Rough figures, taken from calculations and perturbed at random

At the approximate HSE06 level, Mg on Hf's site next to Zr on Hf's site in ferroelectric orthorhombic HfO2 shows an energy of the 0/-2 transition above the valence band top of 1.34 eV.